# Learned estimates of DFT results for materials that may not exist (not first-principles results)

Within ML-r2SCAN meta-GGA, Al<sub>7</sub>Pd<sub>2</sub>Y<sub>2</sub>La (space group R-3m, rhombohedral) is found to have a shear modulus G of 63 GPa.

C<sub>12</sub>H<sub>12</sub>HgI<sub>2</sub>N<sub>6</sub> (space group P-1, triclinic) was studied in ML-r2SCAN+rVV10, where its shear modulus G equals 4.78 GPa.

Cd<sub>2</sub>O<sub>3</sub>H<sub>3</sub>Br (space group Pnma, orthorhombic) was studied in ML-r2SCAN meta-GGA, where its shear modulus G equals 15.3 GPa.

Within ML-r2SCAN+rVV10, ordered K<sub>1.5</sub>Rb<sub>0.5</sub>Se<sub>0.75</sub>S<sub>0.25</sub> (space group Pnma, orthorhombic) is found to have a shear modulus G of 9.0 GPa.

SiH<sub>24</sub>CO<sub>30</sub> (space group P6<sub>3</sub>/mcm, hexagonal) was studied in ML-r2SCAN+rVV10, where its shear modulus G equals 10.7 GPa.

Within ML-r2SCAN meta-GGA, GaIn<sub>3</sub>ZnZr<sub>2</sub> (space group Cm, monoclinic) is found to have a shear modulus G of 57 GPa.

Within ML-r2SCAN meta-GGA, V5Ru2 (space group I-4m2) is found to have a shear modulus G of 99 GPa.

Ta<sub>4</sub>Sc<sub>6</sub>C<sub>2</sub>S<sub>13</sub> (space group Cmcm, orthorhombic) was studied in ML-r2SCAN+rVV10, where its shear modulus G equals 52 GPa.

Ta2Si2TcNi4 (space group Immm) was studied in ML-r2SCAN meta-GGA, where its shear modulus G equals 117 GPa.

Within ML-r2SCAN meta-GGA, ZnCuMn<sub>2</sub> (space group P4mm, tetragonal) is found to have a shear modulus G of 53 GPa.

YAlC<sub>3</sub>N<sub>6</sub> (space group R3c, rhombohedral) was studied in ML-r2SCAN meta-GGA, where its shear modulus G equals 27.4 GPa.

Within ML-r2SCAN meta-GGA, Os<sub>4</sub>In<sub>3</sub>TaTm<sub>2</sub> (space group I-4, tetragonal) is found to have a shear modulus G of 46.2 GPa.

MnCu2Ni18W3 (space group P4/mmm) was studied in ML-r2SCAN meta-GGA, where its shear modulus G equals 105 GPa.

Within ML-r2SCAN meta-GGA, LiCa2IO6 (space group P21/c) is found to have a shear modulus G of 53 GPa.

Ga<sub>2</sub>V<sub>2</sub>YbCa<sub>3</sub>N<sub>6</sub> (space group I4/mmm, tetragonal) was studied in ML-r2SCAN meta-GGA, where its shear modulus G equals 73 GPa.

Within ML-r2SCAN meta-GGA, NiLa<sub>4</sub>Ge (space group C2/c, monoclinic) is found to have a shear modulus G of 13.8 GPa.